Machine-learning estimates, not calculations

compound; symmetry; system; theory; migration barrier [eV]
monoclinic hafnium oxide; P2_1/c; vacancy-mediated iodine diffusion on the oxygen sublattice, q = +3; ML-estimated DFT-r2SCAN; 2.65